# Output of a DFT surrogate for real and hypothetical materials (not calculations)

[ML-HSE06 + spin-orbit coupling] In0.9375Al0.0625As0.875Sb0.125/In0.5Al0.5As0.625Sb0.375 heterostructure, (001) orientation, at the in-plane lattice constant of GaSb (remark: this method failed a lab check): conduction band offset E_c(In0.5Al0.5As0.625Sb0.375) − E_c(In0.9375Al0.0625As0.875Sb0.125) = 0.69 eV